Learned estimates of DFT results for possibly hypothetical materials (not simulated directly).

Crystal	Space group	Case	Functional	Remark	Result
Na₂MnSi₃O₉·H₂O	P2₁2₁2₁	-	ML-r²SCAN	-	mh* 22.4 m_e
Mg(101̄0)/1L ZrSe₂ junction	-	-	ML-r2SCAN+rVV10 with HSE06 band edges	this method failed a lab check	Schottky barrier to the conduction band 0.21 eV
V₂B₃/diamond(100) Schottky contact	-	-	ML-r2SCAN with HSE06 band edges	this method failed a lab check	Schottky barrier to the conduction band 4.22 eV
Ti₄AlO₂	P6₃/mmc	-	ML-r²SCAN	-	modulus of rigidity (G) 105 GPa
BaCoSi₄O₁₀	P2₁2₁2	at 300 K	ML-r2SCAN+U	-	isotopically pure lattice thermal conductivity 1.38 W/mK
junction between In₀.₆₈₇₅Ga₀.₃₁₂₅As₀.₁₂₅P₀.₈₇₅ and In₀.₁₂₅Al₀.₈₇₅As₀.₆₈₇₅P₀.₃₁₂₅ grown on AlAs₀.₇₅P₀.₂₅(001)	-	-	ML-HSE06 + spin-orbit coupling	this method failed a lab check	band offset CBM(In₀.₁₂₅Al₀.₈₇₅As₀.₆₈₇₅P₀.₃₁₂₅) − CBM(In₀.₆₈₇₅Ga₀.₃₁₂₅As₀.₁₂₅P₀.₈₇₅) 0.15 eV
Na₃Th₆Cd₇In₆Ir₃	Cmcm	(010) surface plane	ML-r²SCAN	-	specific surface energy 0.49 J/m^2
amorphous Hf₁₈.₄Si₈.₃Al₈O₆₅.₃	-	-	ML-r2SCAN+rVV10	a learned potential made the glass	formation energy per atom (E_form) -3.41 eV atom⁻¹
amorphous SiAsSe (atomic ratio Si:As:Se = 22:12:66)	-	-	ML-HSE	a learned potential made the glass	predicted bandgap energy with band tails omitted 2.72 eV
Ba₃Co₁₀O₁₇	R3̄m	-	ML-r2SCAN+U	-	predicted bandgap 0.11 eV
Pd₆Au₃Hg	P2₁/m	(Au_Hg + Hg_Au) defect complex, charge: 0	ML-r²SCAN	-	antisite pair formation energy (nearby sites) -0.06 eV
SrPa₂S₆	P1	-	ML-r²SCAN	-	high-frequency dielectric constant 8.7
Zn₆SiO₈	Fm3̄m	-	ML-r²SCAN	without LO-TO splitting	highest phonon wavenumber at q = 0 (without LO–TO splitting) 671 cm-1
Ta₂Nb₂CdNi₂₈Pt₃	P4/mmm	-	ML-r²SCAN	-	predicted bandgap 0.00 eV
Mg₁₉SiO₂As₁₀	P6₃/mmc	(101̄0) surface plane	ML-r²SCAN	-	valence band maximum below the vacuum level 4.16 eV
K₂SiNi₄Ag₂	P6₃mc	-	ML-r2SCAN, quasi-harmonic to first order	-	direction-averaged linear expansion coefficient αL(300 K) computed with the r2SCAN functional 18.1 ppm/°C